Approximate values from a learned model for materials that may not exist.

ML-HSE06 run on tetragonal Bi2OS2 (space group #129), (100)-oriented surface, from the bulk band edges finished: ionization potential = 5.26 eV